{"formula": "K8MnRe3P12", "sg": "No. 2", "xc": "ML-r²SCAN+rVV10", "E_form [eV atom⁻¹]": -0.49}
{"formula": "Zr4Sc26Ge7N24", "sg": "No. 8", "xc": "ML-r²SCAN+rVV10", "E_form [eV atom⁻¹]": -1.90}
{"formula": "Hf2RuPt5", "sg": "No. 55", "xc": "ML-r²SCAN", "E_form [eV atom⁻¹]": -1.01}
{"formula": "Ca10Pr3Al6Ge8C6", "sg": "No. 111", "xc": "ML-r²SCAN", "E_form [eV atom⁻¹]": -0.50}
{"formula": "Na2CdI2Cl2", "sg": "C2", "xc": "ML-r²SCAN+rVV10", "E_form [eV atom⁻¹]": -1.45}
{"formula": "SrLaFeMoO6", "sg": "No. 11", "xc": "ML-r²SCAN+U", "E_form [eV atom⁻¹]": -2.73}
{"formula": "BaSr6Sc8Co21", "sg": "No. 12", "xc": "ML-r²SCAN", "E_form [eV atom⁻¹]": 0.00}
{"formula": "SiTe8Se7O32", "sg": "No. 1", "xc": "ML-r²SCAN", "E_form [eV atom⁻¹]": -0.99}
{"formula": "BaSrAs4F24", "sg": "P-1", "xc": "ML-HSE06+D3", "E_form [eV atom⁻¹]": -2.66}
{"formula": "Sr4Pt2N3", "sg": "No. 12", "xc": "ML-r²SCAN", "E_form [eV atom⁻¹]": -0.74}
{"formula": "Pt6Cu5Si", "sg": "No. 65", "xc": "ML-r²SCAN", "E_form [eV atom⁻¹]": -0.32}
{"formula": "Na2Cd2Si5O13", "sg": "No. 2", "xc": "ML-r²SCAN", "E_form [eV atom⁻¹]": -2.61}
{"formula": "WMo35N19", "sg": "No. 8", "xc": "ML-r²SCANh", "E_form [eV atom⁻¹]": -0.37}
{"formula": "K2NiMoO2(AsO4)2", "sg": "No. 1", "xc": "ML-r²SCAN", "E_form [eV atom⁻¹]": -1.77}
{"formula": "La2Co2In", "sg": "No. 127", "xc": "ML-revTPSS", "E_form [eV atom⁻¹]": -0.18}
{"formula": "Ca6AuIn", "sg": "P21/m", "xc": "ML-r²SCAN", "E_form [eV atom⁻¹]": -0.38}
{"formula": "strontium hexafluorozirconate", "sg": "No. 67", "xc": "ML-r²SCAN", "E_form [eV atom⁻¹]": -3.92}
{"formula": "Y2Ag3SnTe6", "sg": "C2/m", "xc": "ML-r²SCAN+rVV10", "E_form [eV atom⁻¹]": -0.74}
{"formula": "ScPtSi", "sg": "No. 216", "xc": "ML-r²SCAN", "E_form [eV atom⁻¹]": -1.08}
{"formula": "Sc5InGa3", "sg": "No. 193", "xc": "ML-r²SCAN", "E_form [eV atom⁻¹]": -0.59}
{"formula": "PdAu2Ga3", "sg": "No. 164", "xc": "ML-r²SCAN", "E_form [eV atom⁻¹]": -0.27}
{"formula": "CaYTa5MoIr", "sg": "Im-3", "xc": "ML-r²SCAN", "E_form [eV atom⁻¹]": -0.06}
{"formula": "LiAlSi2Te6", "sg": "No. 9", "xc": "ML-HSEsol", "E_form [eV atom⁻¹]": -0.37}
{"formula": "Cs4I2O9", "sg": "No. 194", "xc": "ML-r²SCAN", "E_form [eV atom⁻¹]": -1.09}